ML estimates for real and hypothetical materials:

* hexagonal TaMoO (space group P63/mmc, no. 194), (10-10)-oriented surface: ML-r²SCAN work function 4.34 eV
* monoclinic Mo3Ga3Si2As (space group C2, no. 5), (21-1)-oriented surface: ML-r2SCAN+rVV10 surface energy 2.05 J/m²
* tetragonal Cs6Ta2Zn2Sn9Pd9 (space group P4/mmm, no. 123): ML-HSE06 estimated band gap 0.00 eV
* monoclinic KGdGe2O6 (space group C2/c, no. 15): ML-r²SCAN energy of formation -2.42 eV per atom
* Zn2Sn2AsN3 (space group C2), at 300 K: ML-r²SCAN isotopically pure lattice thermal conductivity 28.7 W/(m K)
* monoclinic magnesium metaborate (space group P21/c, no. 14): ML-r2SCAN+U bulk modulus 160 GPa
* orthorhombic Sc6SbSe4 (space group Cmcm, no. 63): ML-HSE06 estimated band gap 0.00 eV
* PrAg2As2 (space group P4/nmm), (112) surface: ML-RPBE adsorption energy of O by RPBE 0.24 eV
* rhombohedral Ca3GdRhO6 (space group R-3c, no. 167): ML-r²SCAN mean electron mass 6.1 electron masses
* orthorhombic Sc5IrSb3 (space group Pnma, no. 62): ML-r²SCAN bulk modulus 82 GPa
* InAl2As3 (space group Cc), As on Al's site, in the growth that favours it most: ML-r2SCAN with HSE06 band edges (remark: further charges may be stable) formation energy with Fermi level in mid gap 1.60 eV
* In2Ta4O11 (space group R-3c): ML-r²SCAN electronic permittivity 6.22
* Sc2RhGa (space group F-43m): ML-HSE06 estimated band gap 0.00 eV
* palladium, dilute limit of Rh doping: ML-r²SCAN heat of solution from its element 0.22 eV
* Cu3Se2/GaN(0001) contact: ML-r2SCAN with HSE06 band edges (remark: this method failed a lab check) electron barrier 0.52 eV
* tetragonal PbCdF4 (space group P4/mmm, no. 123), (312)-oriented surface, from the bulk band edges: ML-r²SCAN ionization potential 7.17 eV
* InGaP (31.25% In)/In0.8125Al0.1875As0.125P0.875 heterostructure on a (110) GaAs0.625Sb0.375 substrate: ML-HSE06 + SOC (remark: this method failed a lab check) hole barrier from the first layer into the second 0.19 eV
* orthorhombic MnSn2Se3 (space group Pnma, no. 62): ML-r²SCAN electronic permittivity by r2SCAN 12.5
* SiS2 (space group P21/c), Sc on Si's site: ML-r2SCAN with HSE06 band edges (remark: further charges may be stable) transition level above valence band (0/-1) 1.14 eV
* monoclinic RaAgRbGeS4 (space group C2, no. 5): ML-r2SCAN+rVV10 mean electron mass 0.42 electron masses
* a-Fe66Ga10P24: ML-r²SCAN (remark: a learned potential made the glass) density 7.04 g/cm³
* orthorhombic GeSe(100)/SnSe(010) [Cmcm] heterointerface, coincidence cell 2: ML-r2SCAN+rVV10 with HSE06 band edges valence offset (film less substrate) -0.40 eV
* Bi/GaN(000-1) contact: ML-r²SCAN interface energy 1.47 J/m²
* melt-quenched amorphous Ni35N65 (1.626 g/cc): ML-r2SCAN+rVV10 (remark: a learned potential made the glass) formation energy 0.27 eV/atom
* rhombohedral MgPdF6(01-12)/rutile CoF2(100) heterointerface: ML-r2SCAN+rVV10 with HSE06 band edges valence offset (film less substrate) -1.95 eV
* CdSeTe (87.5% Te)/CdMgTe (25% Cd) heterostructure on a (001) CdTe substrate: ML-HSE06 + SOC (remark: this method failed a lab check) hole barrier from the first layer into the second 0.45 eV
* tetragonal ordered CuGa0.5Al0.5Se2 (space group I-42m, no. 121), Mg_Cu, in the growth that favours it most: ML-r2SCAN with HSE06 band edges (remark: further charges may be stable) formation energy with Fermi level in mid gap 0.50 eV
* cubic YbMgFe2Sb2 (space group F-43m, no. 216): ML-r²SCAN plasma frequency 1.47 eV
* tetragonal MnGaS2 (space group I-42d, no. 122), (111)-oriented surface: ML-r²SCAN surface energy 0.57 J/m²
* melt-quenched amorphous Pb34Ba15Si51: ML-r2SCAN+rVV10 (remark: a learned potential made the glass) density 5.95 g/cm³
* film of orthorhombic FeAl6(001) on cubic C(110): ML-r2SCAN+rVV10 with HSE06 band edges (remark: this method failed a lab check) electron barrier 4.39 eV
* cubic Si6PO8 (space group Fm-3m, no. 225): ML-r²SCAN shear modulus 50 GPa